glassy HfYOxNy (Hf:Y = 66:34, O:N = 82:18)
functional: ML-r2SCAN+rVV10
remark: a learned potential made the glass
Young's modulus E: 137 GPa

Hf3Nb2MnSn3 [P63/mcm]
functional: ML-r2SCAN
bulk modulus B_0: 133 GPa

La6SiAs2S3 [C2/m]
functional: ML-r2SCAN+rVV10
plasma frequency ω_p: 3.53 eV

(11-20)-oriented La3Pd2 surface [R-3]
functional: ML-r2SCAN+rVV10
vacuum work function: 2.86 eV